A fitted model's guesses for possibly hypothetical materials.

- ZnMnCr4Se8 (space group F-43m): ML-r²SCAN and HSE06 static dielectric constant ε_0 11
- MgTiO3 (space group P21/c): ML-r²SCANh static dielectric constant ε_0 19
- CuMnSbO4 (space group P2/m): ML-r²SCAN and HSE06 static dielectric constant ε_0 10
- Cs2Sb3O6(O2) (space group P21/m): ML-r²SCAN0 static dielectric constant ε_0 10
- K2CaTi10O22 (space group Cm): ML-r²SCANh static dielectric constant ε_0 30
- NbBO4 (space group P1): ML-HSE static dielectric constant ε_0 13
- BaSc3Ag3PdO12 (space group C2/m): ML-r²SCANh static dielectric constant ε_0 18
- AgMgGe22O46 (space group P2/m): ML-r²SCAN static dielectric constant ε_0 17
- PbPd2TiO5 (space group P21/c): ML-r²SCAN+U and HSE06 static dielectric constant ε_0 26
- BFO2·3H2O (space group P-1): ML-r²SCAN and r²SCAN+rVV10 static dielectric constant ε_0 4.4
- LaNdBr2F4 (space group P21/m): ML-r²SCAN and r²SCAN+rVV10 static dielectric constant ε_0 11
- Li3Ta4O12 (space group P1): ML-r²SCANh static dielectric constant ε_0 42
- B14H14CoBr2O8 (space group P-1): ML-r²SCAN+rVV10 and HSE06 static dielectric constant ε_0 3.8
- AgP3Se6 (space group C2): ML-r²SCAN and r²SCAN+rVV10 static dielectric constant ε_0 16
- Ca3Zn3Sn5Pt2Se20 (space group I-4): ML-r²SCAN and r²SCAN+rVV10 static dielectric constant ε_0 13
- Ca6Mn2SnO12 (space group P-3c1): ML-r²SCAN static dielectric constant ε_0 16
- LaNdGa2O6 (space group Pmna): ML-r²SCAN static dielectric constant ε_0 24
- YCuSnS3 (space group P21/m): ML-r²SCAN and r²SCAN+rVV10 static dielectric constant ε_0 26
- Mg2MnO4 (space group Cmmm): ML-r²SCAN+U and HSE06 static dielectric constant ε_0 10
- Be3Hg2Se5 (space group C2): ML-r²SCAN static dielectric constant ε_0 13
- H24C18SeO7 (space group P-1): ML-r²SCAN and r²SCAN+rVV10 static dielectric constant ε_0 4.0
- CaCdW3Se4S4 (space group R-3): ML-r²SCAN and r²SCAN+rVV10 static dielectric constant ε_0 13
- Cd2AlPaO6 (space group P21/c): ML-r²SCAN static dielectric constant ε_0 27
- Mg2Zn2CoNiH12O12 (space group Cmcm): ML-r²SCAN+U, with HSE06's ε∞ static dielectric constant ε_0 7
- Ba3Sc2P4 (space group P21/c): ML-r²SCAN static dielectric constant ε_0 18
- TeO2(IO3)2 (space group P21/c): ML-r²SCAN static dielectric constant ε_0 14
- Ba2ReO5 (space group I4mm): ML-r²SCAN static dielectric constant ε_0 14
- LaGaO3 (space group Pnma): ML-r²SCAN static dielectric constant ε_0 26
- Cs2Ni(H2P2F7)2·2H2O (space group P-1): ML-r²SCAN+U and HSE06 static dielectric constant ε_0 4.4
- LaZnIn10Ag3Te11Se8 (space group P21/m): ML-r²SCAN and r²SCAN+rVV10 static dielectric constant ε_0 13
- LiCuSe (space group P4/nmm): ML-r²SCAN static dielectric constant ε_0 16
- Ce3Y3Mn2Ga2S14 (space group P-1): ML-HSEsol static dielectric constant ε_0 16